The following values are all machine-learning estimates of the named functional's results, rather than calculations or measurements. Some random noise has been added.

We report the ML-estimated r2SCAN film-substrate work of separation (including relaxation, with the impurity remaining on the surface where it is more stable) for tetragonal zirconia-type ZrO2(001) coated with Pt(001), with a sheet density of 1.4e15 B atoms per cm² at the boundary (remark: not checked against measurements) as 1.5 J/m².
[ML-estimated r2SCAN+rVV10] The film-substrate work of separation (including relaxation, with the impurity remaining on the surface where it is more stable) for the NiAl(110)-on-fluorite-type NiSi2(110) interface carrying 7.8e14 atoms/cm² of O (remark: this method has passed no lab check, and failed one on pairs that react) is 1.3 J/m2.
The ML-estimated r2SCAN+rVV10 functional places the relaxed film-substrate work of separation for the Au(111)/SrF2(111) (fluorite structure) boundary decorated with 9.9 Cl atoms per square nanometre (remark: this method failed a lab check: a work of adhesion's change between two substrates) at 0.52 J/m².
The relaxed adhesion energy (work per area to split the interface, minimized over which surface keeps the impurity) obtained with ML-estimated r2SCAN+rVV10 for Mo(110)/ZrN(110) (rock salt structure) with B at a dose of 1.2e15 cm^-2 between film and substrate (remark: this method has passed no lab check, and failed one on pairs that react) is 4.36 J/m².
The ML-estimated r2SCAN+rVV10 result for the relaxed adhesion energy (work per area to split the interface, minimized over which surface keeps the impurity) of the interface between Nb(110) and HfO2(210) (polar orthorhombic hafnia structure) containing Cl at 7.9 atoms per nm² (remark: this method failed a lab check: a work of adhesion's change between two substrates) is 0.71 J/m2.
ML-estimated r2SCAN+rVV10 | W(110) on Mo-ended Mo2B(001) (CuAl2 structure) with 0.56 ML of Cr between them (remark: this method has passed no lab check, and failed one on pairs that react) | interfacial work of separation | about 5.18 J/m²
In the ML-estimated r2SCAN description of Ag(111) in contact with Ru-ended RuSi(111) (caesium chloride structure) across an interface containing a sheet density of 6.8e14 Cl atoms per cm² (remark: not checked against measurements), the interfacial work of separation is 0.5 J/m2.
The ML-estimated r2SCAN+rVV10 prediction for the relaxed separation work (lower of the values for leaving the impurity on the film or on the substrate) of an interface holding Zr at 1.29 monolayer coverage between In(101) and B-ended VB2(0001) (aluminium diboride structure) (remark: this method has passed no lab check, and failed one on pairs that react) is 2.9 J/m2.
Modelling Cu(111)/ZrO2-ended cubic perovskite-type BaZrO3(001) with 10.4 atoms of S per square nanometre between film and substrate (remark: this method failed a lab check: a work of adhesion's change between two substrates) with ML-estimated r2SCAN+rVV10, one finds that the work of separation (relaxed separated slabs minus the joined interface, per unit area, with the impurity on its preferred side) is about 0.7 J/m².
